Approximate values: calculated results with some random noise added.

Estimated complex binding energy (isolated defects minus complex) for neutral defects for potassium at an interstitial site neighboring a germanium-on-silicon substitution in α-quartz SiO₂ (P3₂21, no. 154) (approximate HSE): about 1.77 eV.
Within the approximate PBE0 approximation, the E(0/+1) - E_VBM for a phosphorus-on-silicon substitution neighboring a lanthanum-on-zirconium substitution in zircon-type ZrSiO₄ takes the value 0.98 eV.
The predicted CBM of MgGeN₂ relative to MgAl₂O₄ for Pna21 MgGeN2(010) on Fd-3m MgAl2O4(111), using approximate r2SCAN+rVV10 with HSE06 band edges, is -1.82 eV.
Property: E(+1/+2) - E_VBM; system: Al on Zr's site next to La on Hf's site in HfZrO4 (Pc, an ordered alloy) (remark: the host may rearrange around Al_Zr–La_Hf(+2); the host may rearrange around Al_Zr–La_Hf(+1)); approximate PBE0 value: about 1.2 eV.
Our approximate r²SCAN estimate of the shift of the VBO and CBO (In₀.₅Al₀.₅P − In₀.₅Ga₀.₅P) for an interfacial Sc impurity occupying the Al, Ga or In site in the In₀.₅Al₀.₅P-on-In₀.₅Ga₀.₅P(001) heterostructure (0.78×10¹⁴ per cm²) is about 0.0 eV.
Approximate HSE predicts the complex binding energy (isolated defects minus complex) for neutral defects for nitrogen at an interstitial site neighboring carbon at an interstitial site in Si to be 3.5 eV.
The approximate HSE data give the E(−3/−1) - E_VBM for a magnesium-on-hafnium substitution neighboring an aluminum-on-hafnium substitution in monoclinic HfO₂ (remark: the host may rearrange around Al_Hf–Mg_Hf(-1)) as about 2.08 eV.
Evaluating the CBM of CaMnO₃ relative to NdAlO₃ for the CaMnO₃(010)/NdAlO₃(01-12) heterojunction (remark: 4f levels left out) with approximate r2SCAN+rVV10 with HSE06 band edges gives -4.53 eV.
Evaluating the complex binding energy (isolated defects minus complex) for neutral defects for a lithium-on-aluminum substitution neighboring a beryllium-on-aluminum substitution in AlN with approximate HSE gives about 0.4 eV.
For the Ga dopant occupying Si site 1 in layer 3 of an amorphous Ti₀.₅₀(Si,Ge)0.50 contact to Si₀.₅Ge₀.₅ (3 Ge and 1 Si nearest neighbors, sample 4), the approximate HSE06 (VASP, unrelaxed) electron injection barrier shift is 0.36 eV.
When the BeS(110)/CuInS₂(101) heterojunction is treated with approximate r2SCAN+rVV10 with HSE06 band edges, the VBM of BeS relative to CuInS₂ is about -1.88 eV.
Applied to S on N's site next to a vacancy of N in wurtzite AlN (P63mc), approximate PBE0 gives the E(0/+1) - E_VBM as 4.46 eV.
